Q: What does ML-r2SCAN give for Ag3Ga2Mg3 in Cmcm?
A: The predicted band gap is 0.00 eV.

Task: estimate the ML-r2SCAN+rVV10 result for Tl2SnTe4 in Pnma.
Answer: predicted band gap 0.40 eV

Task: estimate the ML-r2SCAN+rVV10 result for PbTeTm2 in I4_1/amd (remark: 4f levels left out).
Answer: predicted band gap 0.00 eV

Task: estimate the ML-r2SCAN result for Hf2SSi2Te in P4mm.
Answer: predicted band gap 0.00 eV

Task: estimate the ML-r2SCAN result for Cu3Sr in R-3m.
Answer: predicted band gap 0.00 eV

Q: What does ML-r2SCAN+rVV10 give for Sc3Se6Y2 in R-3m?
A: The predicted band gap is 0.00 eV.

Task: estimate the ML-r2SCAN+U result for Sr2YNbO6 in P21/c.
Answer: predicted band gap 3.84 eV

Task: estimate the ML-r2SCAN+D4 result for Bi2Te2S in R-3m.
Answer: predicted band gap 0.67 eV